Surrogate-model predictions

ML-predicted r2SCAN+rVV10 gives Cu2GeTe3(010) [Imm2] grown on BaPdS2(110) [Cmcm] (remark: this method failed a lab check: work of separation) a work of separation per unit area of 0.63 J m-2.
ML-predicted r2SCAN+rVV10 gives C2/m Pt3Si(110) on P6/mmm ScB2(10-11) a work of separation per unit area of 3.63 J m-2.
ML-predicted r2SCAN+rVV10 predicts that ZrCoBi(110) [F-43m] grown on RuTe2(100) [Pa-3] has a work of separation per unit area of 1.79 J m-2.
ML-predicted r2SCAN+rVV10 gives ThNi2(10-10) [P6/mmm] grown on YGe(001) [Cmcm] a work of separation per unit area of 3.48 J m-2.
ML-predicted r2SCAN+rVV10 predicts that Ba2Bi2O5(10-1) [P21/c] grown on CaP(10-10) [P-62m] has a work of separation per unit area of 1.2 J m-2.
ML-predicted r2SCAN+rVV10 gives P21/m ZrSe3(001) on I41/a BaWO4(001) a work of separation per unit area of 0.28 J m-2.
ML-predicted r2SCAN+rVV10 gives CoSn2(110) [I4/mcm] grown on Co2Al9(001) [P21/c] a work of separation per unit area of 2.16 J m-2.
ML-predicted r2SCAN+rVV10 predicts that R-3m PtCoO2(01-12) on Pbcm PbO(100) (remark: this method failed a lab check: work of separation) has a work of separation per unit area of 0.64 J m-2.
ML-predicted r2SCAN+rVV10 gives TaO2(100) [P42/mnm] grown on NiAl(110) [Pm-3m] a work of separation per unit area of 1.22 J m-2.
ML-predicted r2SCAN+rVV10 predicts that Pm-3m VTc(110) on Pnma TiB(001) has a work of separation per unit area of 4.88 J m-2.
ML-predicted r2SCAN+rVV10 predicts that TiC(100) [Fm-3m] grown on Rb2PtCl6(110) [Fm-3m] (remark: this method failed a lab check: work of separation) has a work of separation per unit area of 0.36 J m-2.
ML-predicted r2SCAN+rVV10 predicts that Tm(0001) [P63/mmc] grown on NiMnSb(111) [F-43m] has a work of separation per unit area of 2.82 J m-2.
ML-predicted r2SCAN+rVV10 gives Fm-3m Ag(110) on Im-3m Nb(100) a work of separation per unit area of 3.09 J m-2.
ML-predicted r2SCAN+rVV10 gives MgTiO3(0001) [R-3] grown on MgMoN2(0001) [P63/mmc] a work of separation per unit area of 3.05 J m-2.
ML-predicted r2SCAN+rVV10 gives HfH2(101) [I4/mmm] grown on InGa3N4(010) [Cm] [wurtzite (11-20)] (remark: this method failed a lab check: work of separation) a work of separation per unit area of 2.37 J m-2.
ML-predicted r2SCAN+rVV10 predicts that LaPt2(111) [Fd-3m] grown on ZnGeO3(0001) [R-3] (remark: this method failed a lab check: work of separation) has a work of separation per unit area of 2.17 J m-2.